Calculated results with some random noise added

sapphire (Al2O3), first-neighbour pair formed by Zn at a site normally held by Al and the C-on-O substitution by approximate HSE06 (remark: C_O–Zn_Al(-2) is lower with its parts further apart; C_O–Zn_Al(-3) has rearranged away from the named sites) => transition level for -2/-3 relative to the VBM 5.61 eV
monoclinic HfO2, Mg occupying one Hf site adjacent to Ti occupying one Hf site by approximate HSE06 => -2/-3 level, VBM-referenced 4.65 eV
monoclinic ZrO2 (space group P21/c), Mg_Zr-F_i complex by approximate HSE06 (remark: Mg_Zr–F_i(-1) can rearrange into a lower defect; Mg_Zr–F_i can rearrange into a lower defect) => -1/-3 level, VBM-referenced 2.36 eV